- BaNd2Cr2O7 (space group I4/mmm), neutral Nd vacancy, Nd-rich: ML-r²SCAN+U formation energy 9.4 eV
- Cd4HgMg4Se9 (space group P3m1), (11-20) surface: ML-DFT (r2SCAN) ionization potential 6.0 eV
- Si2TeSe6 (space group C2/m): ML-r²SCAN and r²SCAN+rVV10 electronic permittivity 10
- MoHf3C4 (space group P6_3/mmc), (10-12) surface: ML-DFT (r2SCAN) work function 3.8 eV
- TlInTe2S7 (space group P21/c), (010) surface, from the bulk band edges: ML-hybrid DFT (HSE06) ionization potential 6.0 eV
- In4IrEu (space group Cmcm), (130) surface: ML-DFT (r2SCAN) work function 3.9 eV
- HgCdSeCl (space group Pmn2_1): ML-DFT (r2SCAN) hole mass 1.0 m_e
- AlPd2 (space group P-62m), neutral V_{Al} center, Al-rich: ML-DFT (r2SCAN) formation energy 2.9 eV
- BiKTeO6 (space group P312): ML-DFT (r2SCAN) shear modulus 24 GPa
- LiTiO5As (space group P2_1/c), neutral V_{O} center, O-rich: ML-r²SCAN+rVV10 formation energy 2.6 eV
- VCr4CuP8 (space group Pmma), (110) surface: ML-DFT (r2SCAN) surface energy 1.3 J/m²
- ordered CoSe0.5S1.5 (space group P2_1), neutral V_{Se} center, Se-rich: ML-DFT (r2SCAN) formation energy 1.4 eV
- MgOs3O7 (space group Pnma), (120) surface, from the bulk band edges: ML-hybrid DFT (HSE06) ionization potential 5.9 eV
- LaAc2N2 (space group I4/mmm), (110) surface: ML-DFT (PBEsol) work function 2.3 eV
- CrInSe3 (space group Pnma), Cl_{Se} center: ML-DD-RSH-CAM (remark: further charges may be stable) transition level above valence band (+1/0) 1.6 eV
- MoNb12O33 (space group C2), (001) surface: ML-DFT (r2SCAN) surface energy 0.9 J/m²
- Ni5Al6Ra2S16 (space group Ima2), neutral V_{Al} center, Al-rich: ML-r²SCAN+rVV10 formation energy 4.7 eV
- amorphous Ge40As20Te40: ML-r²SCAN+rVV10 (remark: a learned potential made the glass) formation energy 0.1 eV/atom
- Al4Rh5Mg (space group P4/mmm): ML-r²SCAN, quasi-harmonic to first order mean linear thermal expansion at 300 K by r2SCAN 9 10⁻⁶/K
- Pt(111) on CaF2(111) (fluorite structure): ML-r²SCAN+rVV10 with HSE06 band edges electron barrier 5.0 eV
- ScYO3 (space group P6_3/mmc): ML-DFT (r2SCAN) static dielectric constant 21
- a-Nb0.9Zr0.1O2.45: ML-r²SCAN with HSE06's shift (remark: a learned potential made the glass; this method failed a lab check) estimated Tauc gap 4.2 eV
- Zn(0001)/berlinite-type AlPO4(10−12) interface: ML-r²SCAN+rVV10 (remark: this method failed a lab check) work of separation 0.3 J/m²
- monoclinic PbTi3O7(100) grown on orthorhombic V2MoO8(010): ML-r²SCAN+rVV10 with HSE06 band edges valence offset (film less substrate) 0.7 eV
- Lu7GdCs8S16 (space group P-1): ML-DFT (r2SCAN) hole mass 1.4 m_e
- amorphous Zn83W12In5 oxide: ML-r²SCAN+rVV10 (remark: a learned potential made the glass) formation energy -1.7 eV/atom
- PbSnO3/NaSbO3 on SrTiO3(001): an ML model of a dielectric-dependent hybrid + SOC (remark: this method failed a lab check) hole barrier from the first layer into the second 1.4 eV
- MgAs2N4 (space group R-3): ML-r²SCAN+U shear modulus 65 GPa
- Zn7SrO8 (space group P3m1), O_{i} center, in the growth that favours it most: ML-r²SCAN with HSE06 band edges (remark: further charges may be stable) formation energy with Fermi level in mid gap 2.1 eV
- a-B41Ta26Ti33: ML-DFT (r2SCAN) (remark: a learned potential made the glass; the modulus is about 15% above a fully relaxed glass's) Young's modulus 224 GPa
- AgB3O5 (space group Pna2_1): ML-r²SCAN+rVV10 shear modulus 53 GPa
- a-Sn0.75Zr0.25O2: ML-DFT (r2SCAN) (remark: a learned potential made the glass) static dielectric constant 16